A fitted model's guesses for materials that may not exist (not first-principles results)

* K2NaInF6 (Fm-3m): ML-r2SCAN bandgap calculated with spin–orbit coupling (SOC) 6.4 eV
* AuAsS₄ (Cc): ML-r2SCAN+rVV10 bandgap calculated with spin–orbit coupling (SOC) 1.4 eV
* Ta₃OTe₃ (P6₃/m): ML-r2SCAN bandgap calculated with spin–orbit coupling (SOC) 0.0 eV
* Sr₄Ti₃V₂O₁₅ (R3̄m): ML-HSE06 bandgap calculated with spin–orbit coupling (SOC) 2.7 eV
* Rb₂Cs₅O₂I₃ (I4/mmm): ML-HSE06 bandgap calculated with spin–orbit coupling (SOC) 1.9 eV
* MnRhGa2 (P4/mmm): ML-r2SCAN bandgap calculated with spin–orbit coupling (SOC) 0.0 eV
* Cu₄Sn₂Te₅ (R3̄m): ML-HSE06 bandgap calculated with spin–orbit coupling (SOC) 0.0 eV
* HgGe(BO3)2 (R3): ML-PBE0 bandgap calculated with spin–orbit coupling (SOC) 4.3 eV
* TaSc₂Te₂Se₄ (P3m1): ML-r2SCAN+rVV10 bandgap calculated with spin–orbit coupling (SOC) 0.0 eV
* Ta₂Ti₄Ga₃C₃ (C2/c): ML-r2SCAN bandgap calculated with spin–orbit coupling (SOC) 0.0 eV
* CaIr₄Al₅ (P4/mmm): ML-r2SCAN bandgap calculated with spin–orbit coupling (SOC) 0.0 eV
* Na2GeTe3O12 (R-3m): ML-HSE06 bandgap calculated with spin–orbit coupling (SOC) 2.9 eV